# Properties predicted by machine learning for known or invented materials (not simulated directly)

We ran ML-HSE06 with spin–orbit coupling on InSb/In₀.₅Al₀.₁₂₅Ga₀.₃₇₅Sb, coherently strained to (001)-oriented InAs₀.₁₈₇₅Sb₀.₈₁₂₅ (remark: this method failed a lab check) and found that its conduction band offset (In₀.₅Al₀.₁₂₅Ga₀.₃₇₅Sb relative to InSb) is 0.1 eV.
We ran ML-HSE06 with spin–orbit coupling on Zn0.875Cd0.125Se/Zn0.875Mg0.125S0.3125Se0.6875 on Zn0.75Cd0.25Se(001) (remark: this method failed a lab check) and found that its conduction band offset (Zn₀.₈₇₅Mg₀.₁₂₅S₀.₃₁₂₅Se₀.₆₈₇₅ relative to Zn₀.₈₇₅Cd₀.₁₂₅Se) is 0.2 eV.
We ran ML-HSE06 with spin–orbit coupling on InGaAs (In fraction 0.6875)/In₀.₂₅Ga₀.₇₅As₀.₅Sb₀.₅, coherently strained to (110)-oriented InAs (remark: this method failed a lab check) and found that its conduction band offset (In₀.₂₅Ga₀.₇₅As₀.₅Sb₀.₅ relative to In₀.₆₈₇₅Ga₀.₃₁₂₅As) is 0.4 eV.
We ran ML-HSE06 with spin–orbit coupling on CdS0.8125Te0.1875/In0.25Al0.625Ga0.125As on InP(001) (remark: this method failed a lab check) and found that its conduction band offset (In₀.₂₅Al₀.₆₂₅Ga₀.₁₂₅As relative to CdS₀.₈₁₂₅Te₀.₁₈₇₅) is 0.7 eV.
We ran ML-HSE06 with spin–orbit coupling on In0.1875Al0.125Ga0.6875As0.625P0.375/GaAs on ZnS0.75Te0.25(001) (remark: this method failed a lab check) and found that its conduction band offset (GaAs relative to In₀.₁₈₇₅Al₀.₁₂₅Ga₀.₆₈₇₅As₀.₆₂₅P₀.₃₇₅) is -0.1 eV.
When ZnCdSe (Zn fraction 0.25)/ZnMgSe (Zn fraction 0.125), coherently strained to (001)-oriented InP is calculated with ML-HSE06 with spin–orbit coupling (remark: this method failed a lab check), the conduction band offset (Zn₀.₁₂₅Mg₀.₈₇₅Se relative to Zn₀.₂₅Cd₀.₇₅Se) is 1.0 eV.
We ran ML-HSE06 with spin–orbit coupling on MgSSe (Se fraction 0.1875)/Hg₀.₁₂₅Zn₀.₈₇₅S₀.₁₂₅Se₀.₈₇₅, coherently strained to (001)-oriented Ge (remark: this method failed a lab check) and found that its conduction band offset (Hg₀.₁₂₅Zn₀.₈₇₅S₀.₁₂₅Se₀.₈₇₅ relative to MgS₀.₈₁₂₅Se₀.₁₈₇₅) is -0.8 eV.
When CdMgS (Cd fraction 0.3125)/SiGe (Ge fraction 0.125), coherently strained to (001)-oriented GaAs is calculated with ML-HSE06 with spin–orbit coupling (remark: this method failed a lab check), the conduction band offset (Si₀.₈₇₅Ge₀.₁₂₅ relative to Cd₀.₃₁₂₅Mg₀.₆₈₇₅S) is -0.4 eV.
When AlGaSb (Al fraction 0.75)/Cd₀.₃₇₅Mg₀.₆₂₅S₀.₆₂₅Se₀.₁₂₅Te₀.₂₅, coherently strained to (001)-oriented InP is calculated with ML-HSE06 with spin–orbit coupling (remark: this method failed a lab check), the conduction band offset (Cd₀.₃₇₅Mg₀.₆₂₅S₀.₆₂₅Se₀.₁₂₅Te₀.₂₅ relative to Al₀.₇₅Ga₀.₂₅Sb) is -0.4 eV.
We ran ML-HSE06 with spin–orbit coupling on CdSe0.3125Te0.6875/In0.75Al0.25As0.75Sb0.25 on In0.25Al0.75Sb(001) (remark: this method failed a lab check) and found that its conduction band offset (In₀.₇₅Al₀.₂₅As₀.₇₅Sb₀.₂₅ relative to CdSe₀.₃₁₂₅Te₀.₆₈₇₅) is -0.4 eV.
When In₀.₃₇₅Al₀.₃₇₅Ga₀.₂₅As₀.₆₈₇₅P₀.₃₁₂₅/Al₀.₅₆₂₅Ga₀.₄₃₇₅As₀.₆₈₇₅Sb₀.₃₁₂₅, coherently strained to (001)-oriented GaAs₀.₆₈₇₅Sb₀.₃₁₂₅ is calculated with ML-HSE06 with spin–orbit coupling (remark: this method failed a lab check), the conduction band offset (Al₀.₅₆₂₅Ga₀.₄₃₇₅As₀.₆₈₇₅Sb₀.₃₁₂₅ relative to In₀.₃₇₅Al₀.₃₇₅Ga₀.₂₅As₀.₆₈₇₅P₀.₃₁₂₅) is 0.4 eV.
When GaAsP (P fraction 0.6875)/InAlP (In fraction 0.1875), coherently strained to (001)-oriented AlP is calculated with ML-HSE06 with spin–orbit coupling (remark: this method failed a lab check), the conduction band offset (In₀.₁₈₇₅Al₀.₈₁₂₅P relative to GaAs₀.₃₁₂₅P₀.₆₈₇₅) is -0.5 eV.
When InGaAs (In fraction 0.625)/GaSb, coherently strained to (001)-oriented InAs is calculated with ML-HSE06 with spin–orbit coupling (remark: this method failed a lab check), the conduction band offset (GaSb relative to In₀.₆₂₅Ga₀.₃₇₅As) is 0.9 eV.
We ran ML-HSE06 with spin–orbit coupling on Al0.125Ga0.875As0.8125P0.1875/Si0.65625Ge0.28125Sn0.0625 on GaAs(001) (remark: this method failed a lab check) and found that its conduction band offset (Si₀.₆₅₆₂₅Ge₀.₂₈₁₂₅Sn₀.₀₆₂₅ relative to Al₀.₁₂₅Ga₀.₈₇₅As₀.₈₁₂₅P₀.₁₈₇₅) is -0.4 eV.
When AlAsSb (Sb fraction 0.25)/In₀.₉₃₇₅Al₀.₀₆₂₅As₀.₉₃₇₅P₀.₀₆₂₅, coherently strained to (001)-oriented Si₀.₅₆₂₅Ge₀.₄₃₇₅ is calculated with ML-HSE06 with spin–orbit coupling (remark: this method failed a lab check), the conduction band offset (In₀.₉₃₇₅Al₀.₀₆₂₅As₀.₉₃₇₅P₀.₀₆₂₅ relative to AlAs₀.₇₅Sb₀.₂₅) is -0.5 eV.
We ran ML-HSE06 with spin–orbit coupling on InGaSb (In fraction 0.25)/Hg₀.₁₈₇₅Zn₀.₈₁₂₅Se₀.₂₅Te₀.₇₅, coherently strained to (110)-oriented In₀.₃₇₅Ga₀.₆₂₅Sb (remark: this method failed a lab check) and found that its conduction band offset (Hg₀.₁₈₇₅Zn₀.₈₁₂₅Se₀.₂₅Te₀.₇₅ relative to In₀.₂₅Ga₀.₇₅Sb) is 0.1 eV.
We ran ML-HSE06 with spin–orbit coupling on Al₀.₈₇₅Ga₀.₁₂₅As₀.₇₅Sb₀.₂₅/Al₀.₉₃₇₅Ga₀.₀₆₂₅As₀.₃₇₅Sb₀.₆₂₅, coherently strained to (001)-oriented GaSb (remark: this method failed a lab check) and found that its conduction band offset (Al₀.₉₃₇₅Ga₀.₀₆₂₅As₀.₃₇₅Sb₀.₆₂₅ relative to Al₀.₈₇₅Ga₀.₁₂₅As₀.₇₅Sb₀.₂₅) is 0.3 eV.
When GeSn (Sn fraction 0.0625)/Si₀.₄₀₆₂₅Ge₀.₅₃₁₂₅Sn₀.₀₆₂₅, coherently strained to (110)-oriented Si is calculated with ML-HSE06 with spin–orbit coupling (remark: this method failed a lab check), the conduction band offset (Si₀.₄₀₆₂₅Ge₀.₅₃₁₂₅Sn₀.₀₆₂₅ relative to Ge₀.₉₃₇₅Sn₀.₀₆₂₅) is 0.0 eV.
We ran ML-HSE06 with spin–orbit coupling on In₀.₈₁₂₅Al₀.₁₈₇₅As₀.₅Sb₀.₅/In₀.₄₃₇₅Al₀.₅₆₂₅As₀.₁₂₅Sb₀.₈₇₅, coherently strained to (001)-oriented InAs (remark: this method failed a lab check) and found that its conduction band offset (In₀.₄₃₇₅Al₀.₅₆₂₅As₀.₁₂₅Sb₀.₈₇₅ relative to In₀.₈₁₂₅Al₀.₁₈₇₅As₀.₅Sb₀.₅) is 0.8 eV.
We ran ML-HSE06 with spin–orbit coupling on ZnSTe (Te fraction 0.5)/GaAsSb (Sb fraction 0.625), coherently strained to (001)-oriented In₀.₈₂Al₀.₁₈As (remark: this method failed a lab check) and found that its conduction band offset (GaAs₀.₃₇₅Sb₀.₆₂₅ relative to ZnS₀.₅Te₀.₅) is -0.4 eV.
We ran ML-HSE06 with spin–orbit coupling on Si0.0625Ge0.9375/In0.5625Al0.4375P on GaAs(001) (remark: this method failed a lab check) and found that its conduction band offset (In₀.₅₆₂₅Al₀.₄₃₇₅P relative to Si₀.₀₆₂₅Ge₀.₉₃₇₅) is 0.2 eV.
When In₀.₇₅Al₀.₁₈₇₅Ga₀.₀₆₂₅As/GaSb, coherently strained to (001)-oriented AlAs₀.₃₇₅Sb₀.₆₂₅ is calculated with ML-HSE06 with spin–orbit coupling (remark: this method failed a lab check), the conduction band offset (GaSb relative to In₀.₇₅Al₀.₁₈₇₅Ga₀.₀₆₂₅As) is 0.8 eV.
We ran ML-HSE06 with spin–orbit coupling on ZnTe/Hg₀.₃₁₂₅Cd₀.₆₈₇₅S₀.₀₆₂₅Te₀.₉₃₇₅, coherently strained to (001)-oriented Zn₀.₅₆₂₅Mg₀.₄₃₇₅Te (remark: this method failed a lab check) and found that its conduction band offset (Hg₀.₃₁₂₅Cd₀.₆₈₇₅S₀.₀₆₂₅Te₀.₉₃₇₅ relative to ZnTe) is -1.0 eV.
We ran ML-HSE06 with spin–orbit coupling on HgCdS (Hg fraction 0.5)/In₀.₆₈₇₅Al₀.₁₈₇₅Ga₀.₁₂₅As₀.₅P₀.₅, coherently strained to (001)-oriented CdS₀.₁₂₅Se₀.₈₇₅ (remark: this method failed a lab check) and found that its conduction band offset (In₀.₆₈₇₅Al₀.₁₈₇₅Ga₀.₁₂₅As₀.₅P₀.₅ relative to Hg₀.₅Cd₀.₅S) is 0.6 eV.